Estimated by a model fitted to DFT

Task: estimate the ML-r2SCAN+rVV10 result for cubic YP (100) grown on B2 YAg (100).
Answer: separation work 1.75 J/m²

Task: estimate the ML-r2SCAN+rVV10 result for cubic Mo3Si (110) grown on orthorhombic IrGe (001).
Answer: separation work 4.04 J/m²

Task: estimate the ML-r2SCAN+rVV10 result for P4/nmm LiOH(001) on P212121 ZnO2H2(001).
Answer: separation work 0.73 J/m²

Q: What does ML-r2SCAN+rVV10 give for rhombohedral Y2C (0001) grown on rhombohedral Ti8C5 (01-12)?
A: The separation work is 2.36 J/m².

Task: estimate the ML-r2SCAN+rVV10 result for Pm-3m SrHg(100) on P6/mmm TaB2(10-11).
Answer: separation work 1.87 J/m²

Q: What does ML-r2SCAN+rVV10 give for Nb(110) on C-ended Ti3AlC(001) (antiperovskite structure) (remark: this method has passed no lab check, and failed one on pairs that react)?
A: The ideal work of separation (W_sep) is 3.89 J/m².

Q: What does ML-r2SCAN+rVV10 give for cubic ScPd3 (100) grown on cubic BAs (110) (remark: this method failed a lab check: work of separation)?
A: The separation work is 2.42 J/m².

Task: estimate the ML-r2SCAN+rVV10 result for P6/mmm ZrB2(10-11) on I-42m Cu2CdGeTe4(001) (remark: this method failed a lab check: work of separation).
Answer: separation work 1.64 J/m²

Task: estimate the ML-r2SCAN+rVV10 result for Mg(0001) on YF3(001) (β-YF3 structure) (remark: this method failed a lab check: a work of adhesion's change between two substrates).
Answer: ideal work of separation (W_sep) 0.67 J/m²

Q: What does ML-r2SCAN+rVV10 give for hexagonal NbN (10-11) grown on monoclinic Pt3Si (10-1)?
A: The separation work is 4.18 J/m².

Task: estimate the ML-r2SCAN+rVV10 result for hexagonal InN (0001)B grown on zircon-type YVO4 (100).
Answer: separation work 1.41 J/m²

Task: estimate the ML-r2SCAN+rVV10 result for tetragonal CoSn2 (100) grown on TiSi2 (010) (Fddd).
Answer: separation work 2.23 J/m²